Surrogate-model predictions for known or invented materials (not calculations)

crystal & theory & remark & estimated Tauc band gap [eV] \\
\hline
amorphous Si88Ge7P5 oxynitride with 45% N & ML-r2SCAN with HSE06's shift & a learned potential made the glass; this method failed a lab check & 4.76 \\
a-Hf0.4Si0.4Nb0.1La0.1O2 & ML-r2SCAN with HSE06's shift & a learned potential made the glass; this method failed a lab check & 4.76 \\
amorphous Si61Al21Zr18 oxynitride with 9% N & ML-r2SCAN with HSE06's shift & a learned potential made the glass; this method failed a lab check & 5.03 \\
a-S0.51Ge0.46As0.03 & ML-r2SCAN with HSE06's shift & a learned potential made the glass; this method failed a lab check & 1.09 \\
a-Ta0.34W0.33In0.33O2.33 & ML-r2SCAN with HSE06's shift & a learned potential made the glass; this method failed a lab check & 4.18 \\
a-Si0.68La0.32O1.84 & ML-r2SCAN with HSE06's shift & a learned potential made the glass; this method failed a lab check & 6.53 \\
amorphous Al41Si40Ca19 oxynitride with 90% N & ML-r2SCAN with HSE06's shift & a learned potential made the glass; this method failed a lab check & 4.24 \\
a-Zr0.81Bi0.19O1.91 & ML-r2SCAN with HSE06's shift & a learned potential made the glass; this method failed a lab check & 4.22 \\
amorphous In71Sr29 oxynitride with 47% N & ML-r2SCAN with HSE06's shift & a learned potential made the glass; this method failed a lab check & 1.81 \\
amorphous Si24Te64S12 & ML-r2SCAN with HSE06's shift & a learned potential made the glass; this method failed a lab check & 0.92 \\
a-Sb0.42Te0.41As0.17 & ML-r2SCAN with HSE06's shift & a learned potential made the glass; this method failed a lab check & 0.49 \\
amorphous Ta63Zn37 oxide & ML-r2SCAN with HSE06's shift & a learned potential made the glass; this method failed a lab check & 4.70 \\
amorphous B61Mo28Si11 oxide & ML-r2SCAN with HSE06's shift & a learned potential made the glass; this method failed a lab check & 4.38 \\
a-Si0.65As0.2Hf0.15 & ML-r2SCAN with HSE06's shift & a learned potential made the glass; this method failed a lab check & 1.68 \\
a-Y0.64In0.21Se0.15 & ML-r2SCAN with HSE06's shift & a learned potential made the glass; this method failed a lab check & 2.25 \\
a-Ge0.36Sb0.24Se0.23Te0.17 & ML-r2SCAN with HSE06's shift & a learned potential made the glass; this method failed a lab check & 0.45 \\
a-Te0.77Ge0.17Sb0.06 & ML-r2SCAN with HSE06's shift & a learned potential made the glass; this method failed a lab check & 0.57 \\
amorphous Sb55S33Te12 & ML-r2SCAN with HSE06's shift & a learned potential made the glass; this method failed a lab check & 0.62 \\
amorphous Si62La32C6 oxide & ML-r2SCAN with HSE06's shift & a learned potential made the glass; this method failed a lab check & 6.45 \\
amorphous silicon aluminum boron titanium oxynitride (Al/(Si+Al+B+Ti) = 0.39, B/(Si+Al+B+Ti) = 0.1, Ti/(Si+Al+B+Ti) = 0.09, N/(N+O) = 0.3) & ML-r2SCAN with HSE06's shift & a learned potential made the glass; this method failed a lab check & 3.83 \\
a-B0.73Al0.15Si0.12O1.56 & ML-r2SCAN with HSE06's shift & a learned potential made the glass; this method failed a lab check & 7.60 \\
a-W0.62P0.22Al0.16O2.65 & ML-r2SCAN with HSE06's shift & a learned potential made the glass; this method failed a lab check & 4.18 \\
amorphous Si71Mg21B8 oxynitride with 9% N & ML-r2SCAN with HSE06's shift & a learned potential made the glass; this method failed a lab check & 6.20 \\
a-Ti0.45Hf0.29Ta0.26O2.13 & ML-r2SCAN with HSE06's shift & a learned potential made the glass; this method failed a lab check & 4.25 \\
amorphous zirconium boron oxynitride (B/(Zr+B) = 0.32, N/(N+O) = 0.19) & ML-r2SCAN with HSE06's shift & a learned potential made the glass; this method failed a lab check & 3.94 \\
a-La0.79Hf0.21O1.6 & ML-r2SCAN with HSE06's shift & a learned potential made the glass; this method failed a lab check & 5.10 \\
amorphous Sb51Si26Te16S7 & ML-r2SCAN with HSE06's shift & a learned potential made the glass; this method failed a lab check & 0.37 \\
a-Sn0.64Ge0.26W0.1O2.1 & ML-r2SCAN with HSE06's shift & a learned potential made the glass; this method failed a lab check & 3.10 \\
a-Te0.39As0.35In0.26 & ML-r2SCAN with HSE06's shift & a learned potential made the glass; this method failed a lab check & 0.67 \\
amorphous Ta63Te37 oxide & ML-r2SCAN with HSE06's shift & a learned potential made the glass; this method failed a lab check & 4.09 \\
a-Zr0.45Ta0.4Nb0.15O2.27 & ML-r2SCAN with HSE06's shift & a learned potential made the glass; this method failed a lab check & 4.53 \\
a-Sn0.62Zr0.22In0.16O1.92 & ML-r2SCAN with HSE06's shift & a learned potential made the glass; this method failed a lab check & 2.94 \\